# Machine-learning estimates for materials that may not exist

With ML-DFT (r2SCAN), we obtain for SrSc3V2 [P6/mmm] an estimated energy gap of 0.0 eV.